Surrogate-model predictions

At the ML-hybrid DFT (HSE06) level, the vacancy–N complex (v_O–N_i) in monoclinic hafnium dioxide (remark: shallow levels aren't counted) shows a transition level below conduction band (+1/-1) of 2.64 eV.
According to ML-hybrid DFT (HSE06), interstitial Cr diffusion in θ-aluminium oxide (C2/m, No. 12) (q=+1) has a migration barrier of 0.42 eV.
According to surrogate hybrid DFT (HSE06), the Na–Zn complex (Na_Zn–Zn_Ga) in InGaZnO4 (indium gallium zinc oxide) (P2/m, No. 10) (alloy with ordered site occupancy) has a binding energy (positive if they attract) (between neutral defects) of 0.25 eV.
According to estimated hybrid DFT (HSE06), the Mg–Y complex (Mg_Zr–Y_Zr) in monoclinic zirconium oxide (P21/c, No. 14) has a binding energy (positive if they attract) (Fermi level at mid-gap) of -0.25 eV.
At the estimated hybrid DFT (HSE06) level, the Li–O complex (Li_Ga–O_i) in GaN (gallium(III) nitride) (remark: shallow levels aren't counted) shows a transition level above valence band (+2/+1) of 0.02 eV.
At the ML-predicted hybrid DFT (HSE06) level, the Be–Mg complex (Be_Hf–Mg_Hf) in HfZrO4 (hafnium zirconate) (Pc, No. 7) (alloy with ordered site occupancy) shows a binding energy (positive if they attract) (Be_Hf(+1) + Mg_Hf(0) → Be_Hf–Mg_Hf(+1)) of 1.78 eV.
At the ML-hybrid DFT (HSE06) level, Be on In's site next to Sn on In's site in bixbyite In2O3 (Ia-3) (remark: shallow levels aren't counted) shows a transition level above valence band (+1/0) of 0.86 eV.
At the ML-hybrid DFT (HSE06) level, interstitial Co next to interstitial Cu in diamond cubic Si (Fd-3m) (remark: shallow levels aren't counted) shows a transition level above valence band (+1/0) of 0.74 eV.